Estimated by a model fitted to DFT

Pnnm PtGe2(110) on R-3m KSmS2(10-14) by ML-predicted r2SCAN+rVV10 (remark: this method failed a lab check: work of separation) -> work per unit area to separate the interface into two free surfaces 0.68 J/m²
cubic Ti₃AlC(111) deposited on cubic Pt(111) by ML-predicted r2SCAN+rVV10 -> work per unit area to separate the interface into two free surfaces 5.95 J/m²
cubic YPd₃(110) deposited on cubic ZnGa₂O₄(110) by ML-predicted r2SCAN+rVV10 (remark: this method failed a lab check: work of separation) -> work per unit area to separate the interface into two free surfaces 2.32 J/m²
orthorhombic RuB₂(110) deposited on cubic Ca₃BiN(110) by ML-predicted r2SCAN+rVV10 (remark: this method failed a lab check: work of separation) -> work per unit area to separate the interface into two free surfaces 1.41 J/m²
cubic Rb₂Te(111) deposited on cubic K₃AuO(110) by ML-predicted r2SCAN+rVV10 -> work per unit area to separate the interface into two free surfaces 0.39 J/m²
orthorhombic Nb₂B₃(010) deposited on hexagonal Re(0001) by ML-predicted r2SCAN+rVV10 -> work per unit area to separate the interface into two free surfaces 4.8 J/m²
P3121 GeO2(10-11) on P-43m Cu3VSe4(110) by ML-predicted r2SCAN+rVV10 -> work per unit area to separate the interface into two free surfaces 0.74 J/m²
trigonal HfSe₂(0001) deposited on cubic CdTe(100) by ML-predicted r2SCAN+rVV10 -> work per unit area to separate the interface into two free surfaces 0.24 J/m²
cubic SrTl(110) deposited on hexagonal MoP(101̄0) by ML-predicted r2SCAN+rVV10 -> work per unit area to separate the interface into two free surfaces 2.15 J/m²
SiC(110) (F4̄3m) deposited on cubic NaI(100) by ML-predicted r2SCAN+rVV10 -> work per unit area to separate the interface into two free surfaces 0.69 J/m²
Si-terminated Mo₅Si₃(110)–Pd(111) interface by ML-predicted r2SCAN+rVV10 (remark: this method has passed no lab check, and failed one on pairs that react) -> reversible work per unit area to separate the interface into two free surfaces 4.2 J/m²
cubic HfIr₃(100) deposited on cubic Y₂C₃(100) by ML-predicted r2SCAN+rVV10 -> work per unit area to separate the interface into two free surfaces 3.83 J/m²
P63/mmc Zr(0001) on P63/mmc Ru(10-10) by ML-predicted r2SCAN+rVV10 -> work per unit area to separate the interface into two free surfaces 5.7 J/m²
tetragonal Hf₃Ge(110) deposited on cubic RbI(110) by ML-predicted r2SCAN+rVV10 (remark: this method failed a lab check: work of separation) -> work per unit area to separate the interface into two free surfaces 0.71 J/m²
Pm-3m ScPt3(100) on Fm-3m CdF2(111) by ML-predicted r2SCAN+rVV10 (remark: this method failed a lab check: work of separation) -> work per unit area to separate the interface into two free surfaces 1.4 J/m²
cubic PmPo(100) deposited on cubic TaIr₃(100) by ML-predicted r2SCAN+rVV10 -> work per unit area to separate the interface into two free surfaces 2.96 J/m²
monoclinic ZrTe₃(101̄) deposited on orthorhombic Sb₂S₃(100) by ML-predicted r2SCAN+rVV10 (remark: this method failed a lab check: work of separation) -> work per unit area to separate the interface into two free surfaces 0.44 J/m²
cubic Au(100) deposited on cubic SrHg(111) by ML-predicted r2SCAN+rVV10 -> work per unit area to separate the interface into two free surfaces 2.08 J/m²
cubic Ba₃SnO(110) deposited on cubic YH₂(111) by ML-predicted r2SCAN+rVV10 -> work per unit area to separate the interface into two free surfaces 0.51 J/m²
P63cm YInO3(10-10) on P-4m2 InGaSb2(001) [zincblende (100)] by ML-predicted r2SCAN+rVV10 -> work per unit area to separate the interface into two free surfaces 1.19 J/m²
tetragonal NbAs(001) deposited on orthorhombic Bi₂GeO₅(100) by ML-predicted r2SCAN+rVV10 (remark: this method failed a lab check: work of separation) -> work per unit area to separate the interface into two free surfaces 3.43 J/m²
hexagonal Mg(0001) deposited on cubic InAs(111)A by ML-predicted r2SCAN+rVV10 (remark: this method failed a lab check: work of separation) -> work per unit area to separate the interface into two free surfaces 1.13 J/m²
cubic MgAg(111) deposited on trigonal Sc₂C(011̄1) by ML-predicted r2SCAN+rVV10 -> work per unit area to separate the interface into two free surfaces 1.89 J/m²
tetragonal PtS(101) deposited on rhombohedral CdCN₂(011̄2) by ML-predicted r2SCAN+rVV10 -> work per unit area to separate the interface into two free surfaces 0.81 J/m²
orthorhombic MoO₃(100) deposited on orthorhombic V₂MoO₈(010) by ML-predicted r2SCAN+rVV10 -> work per unit area to separate the interface into two free surfaces 0.51 J/m²
cubic TiRu(111) deposited on trigonal BaMg₂As₂(0001) by ML-predicted r2SCAN+rVV10 (remark: this method failed a lab check: work of separation) -> work per unit area to separate the interface into two free surfaces 3.1 J/m²
B-terminated MoB₂(0001)–Ca(111) interface by ML-predicted r2SCAN+rVV10 (remark: this method has passed no lab check, and failed one on pairs that react) -> reversible work per unit area to separate the interface into two free surfaces 3.25 J/m²
Cd(0001) on TaC(110) (rock salt structure) by ML-predicted r2SCAN+rVV10 (remark: this method has passed no lab check, and failed one on pairs that react) -> reversible work per unit area to separate the interface into two free surfaces 2.28 J/m²
tetragonal CoPt(100) deposited on monoclinic YTaO₄(010) by ML-predicted r2SCAN+rVV10 (remark: this method failed a lab check: work of separation) -> work per unit area to separate the interface into two free surfaces 1.07 J/m²
Fd-3m ScNi2(111) on R-3m RbPrSe2(10-11) by ML-predicted r2SCAN+rVV10 (remark: this method failed a lab check: work of separation) -> work per unit area to separate the interface into two free surfaces 1.12 J/m²
cubic BaZrO₃(100) deposited on orthorhombic CuSbS₂(001) by ML-predicted r2SCAN+rVV10 -> work per unit area to separate the interface into two free surfaces 0.72 J/m²
cubic TmAu(110) deposited on W(110) (Pm3̄n) by ML-predicted r2SCAN+rVV10 -> work per unit area to separate the interface into two free surfaces 3.58 J/m²